Estimated by a model fitted to DFT

We ran surrogate r2SCAN+rVV10 on PbS(100) grown on SiO2(100) (P41212) and found that its work per unit area to separate the interface into two free surfaces is 1.74 J/m^2.
We ran surrogate r2SCAN+rVV10 on BeO(0001)A grown on Sr3P2O8(0001) and found that its work per unit area to separate the interface into two free surfaces is 2.25 J/m^2.
When P-31c Ti6O(10-10) on I4/mcm Hf2Ge(112) is calculated with surrogate r2SCAN+rVV10, the work per unit area to separate the interface into two free surfaces is 4.22 J/m^2.
When P213 RhSi(111) on P6/mmm NdGa2(0001) is calculated with surrogate r2SCAN+rVV10, the work per unit area to separate the interface into two free surfaces is 3.36 J/m^2.
We ran surrogate r2SCAN+rVV10 on Ta(110) grown on Y2C(0001) and found that its work per unit area to separate the interface into two free surfaces is 2.88 J/m^2.
When NdPt2(110) grown on rhombohedral LaAlO3(11-20) is calculated with surrogate r2SCAN+rVV10 (remark: this method failed a lab check: work of separation), the work per unit area to separate the interface into two free surfaces is 2.14 J/m^2.
We ran surrogate r2SCAN+rVV10 on TaS2(0001) grown on InGaO3(10-10) (remark: this method failed a lab check: work of separation) and found that its work per unit area to separate the interface into two free surfaces is 0.38 J/m^2.
When NiCl2(0001) grown on CsAgO(101) is calculated with surrogate r2SCAN+rVV10, the work per unit area to separate the interface into two free surfaces is 0.19 J/m^2.
When ScPt(111) grown on Ti2GaC(0001) is calculated with surrogate r2SCAN+rVV10, the work per unit area to separate the interface into two free surfaces is 3.71 J/m^2.
We ran surrogate r2SCAN+rVV10 on Rb2Te(110) grown on InAs(100) and found that its work per unit area to separate the interface into two free surfaces is 0.47 J/m^2.
We ran surrogate r2SCAN+rVV10 on Bi2OS2(001) grown on tetragonal PbTiO3(100) and found that its work per unit area to separate the interface into two free surfaces is 1.27 J/m^2.
We ran surrogate r2SCAN+rVV10 on Zr2Si(211) grown on Nb(110) and found that its work per unit area to separate the interface into two free surfaces is 4.13 J/m^2.
When TiC(100) grown on BaBr2(100) is calculated with surrogate r2SCAN+rVV10 (remark: this method failed a lab check: work of separation), the work per unit area to separate the interface into two free surfaces is 0.3 J/m^2.
When Mo3B2(110) grown on NaInS2(10-11) is calculated with surrogate r2SCAN+rVV10 (remark: this method failed a lab check: work of separation), the work per unit area to separate the interface into two free surfaces is 2.23 J/m^2.
When Ni(001) in contact with WC-terminated ζ-Fe2N-structured W2C(110) is calculated with surrogate r2SCAN+rVV10 (remark: this method has passed no lab check, and failed one on pairs that react), the reversible work per unit area to separate the interface into two free surfaces is 4.37 J/m^2.
We ran surrogate r2SCAN+rVV10 on La10Si8O3(10-10) grown on GaF3(01-12) (remark: this method failed a lab check: work of separation) and found that its work per unit area to separate the interface into two free surfaces is 1.72 J/m^2.